Estimates for ideal, clean interfaces

ML-estimated r2SCAN+rVV10 predicts that a cubic ZrMo2(100)/rhombohedral KPrO2(10-14) junction (remark: this method failed a lab check: work of separation) has an ideal work of separation (W_sep) of 1.33 J/m2.
ML-estimated r2SCAN+rVV10 gives Fm-3m NdTe(100) on P212121 Ag2SiO3(001) (remark: this method failed a lab check: work of separation) an ideal work of separation (W_sep) of 1.87 J/m2.
ML-estimated r2SCAN+rVV10 gives a hexagonal Re(0001)/trigonal CaCd2Sb2(01-11) junction (remark: this method failed a lab check: work of separation) an ideal work of separation (W_sep) of 1.96 J/m2.
ML-estimated r2SCAN+rVV10 gives a hexagonal NiSb(10-11)/trigonal Ag2F(01-11) junction an ideal work of separation (W_sep) of 1.62 J/m2.
ML-estimated r2SCAN+rVV10 gives Fm-3m ZrB12(110) on Fmmm Cs2P3(001) (remark: this method failed a lab check: work of separation) an ideal work of separation (W_sep) of 0.57 J/m2.
ML-estimated r2SCAN+rVV10 predicts that a cubic YIr2(100)/γ-Ni(100) junction has an ideal work of separation (W_sep) of 3.86 J/m2.
ML-estimated r2SCAN+rVV10 gives a tetragonal NbPd3(112)/orthorhombic HfSi2(001) junction an ideal work of separation (W_sep) of 3.65 J/m2.
ML-estimated r2SCAN+rVV10 gives Pm-3m YPd3(100) on Pm-3m SrTl(111) an ideal work of separation (W_sep) of 2.52 J/m2.
ML-estimated r2SCAN+rVV10 predicts that a tetragonal MgH2(101)/monoclinic ScTaO4(010) junction has an ideal work of separation (W_sep) of 1.17 J/m2.
ML-estimated r2SCAN+rVV10 gives a B2 TbZn(100)/cubic BeSe(110) junction (remark: this method failed a lab check: work of separation) an ideal work of separation (W_sep) of 1.54 J/m2.
ML-estimated r2SCAN+rVV10 gives a tetragonal Ba2ZrO4(001)/B1 CdO(100) junction an ideal work of separation (W_sep) of 0.79 J/m2.
ML-estimated r2SCAN+rVV10 predicts that Cmcm Gd3NbO7(010) on P42/nmc ZrO2(001) has an ideal work of separation (W_sep) of 1.35 J/m2.
ML-estimated r2SCAN+rVV10 gives an orthorhombic ZrGeTe4(010)/rhombohedral RbSmS2(0001) junction an ideal work of separation (W_sep) of 0.31 J/m2.
ML-estimated r2SCAN+rVV10 predicts that a cubic SrCl2(110)/rhombohedral KErS2(0001) junction has an ideal work of separation (W_sep) of 0.36 J/m2.
ML-estimated r2SCAN+rVV10 predicts that a tetragonal Ta2Se(001)/cubic MgAg(100) junction has an ideal work of separation (W_sep) of 0.98 J/m2.
ML-estimated r2SCAN+rVV10 predicts that a CrB-type TaB(111)/B1 NdSb(100) junction has an ideal work of separation (W_sep) of 2.11 J/m2.
ML-estimated r2SCAN+rVV10 predicts that P63/mmc PdTe(10-10) on Pnma SrSnO3(001) (remark: this method failed a lab check: work of separation) has an ideal work of separation (W_sep) of 0.57 J/m2.
ML-estimated r2SCAN+rVV10 predicts that P-3m1 SiTe2(01-11) on R-3 CaPdF6(11-20) (remark: this method failed a lab check: work of separation) has an ideal work of separation (W_sep) of 1.37 J/m2.
ML-estimated r2SCAN+rVV10 gives a cubic RhSi(110)/B1 NdTe(100) junction an ideal work of separation (W_sep) of 1.72 J/m2.
ML-estimated r2SCAN+rVV10 gives a hexagonal Ti2InN(0001)/cubic LaP(100) junction (remark: this method failed a lab check: work of separation) an ideal work of separation (W_sep) of 2.58 J/m2.
ML-estimated r2SCAN+rVV10 gives a cubic TaIr3(100)/orthorhombic PdSi(111) junction an ideal work of separation (W_sep) of 4.83 J/m2.
ML-estimated r2SCAN+rVV10 gives a cubic Nb3Ge(111)/face-centered cubic Th(111) junction an ideal work of separation (W_sep) of 2.97 J/m2.
ML-estimated r2SCAN+rVV10 gives an orthorhombic BaPd(111)/tetragonal Ni3P(100) junction an ideal work of separation (W_sep) of 2.32 J/m2.
ML-estimated r2SCAN+rVV10 predicts that a monoclinic Ni3Sn4(001)/full-Heusler Co2MnSn(111) junction has an ideal work of separation (W_sep) of 3.44 J/m2.